formula	functional	remark	static relative permittivity
amorphous Zr58Ti35Ta7 oxide	ML-r2SCAN	a learned potential made the glass	25